Estimates for ideal, clean interfaces

Formula & Functional & Work of separation [J/m²] \\
\hline
SiTe2 (0001) on top of MnPt (110) & surrogate r2SCAN+rVV10 & 1.8 \\